Approximate values from a learned model for materials that may not exist (not calculations):

With ML-r2SCAN meta-GGA, we obtain for Sr8Zn4Co3Au4 [C2/c] an interband ε2 (1.25 eV) of 23.9.
Calculations on Co₂₄Pt₅ [I4/m] with ML-r2SCAN meta-GGA yield an interband ε2 (1.25 eV) of 34.6.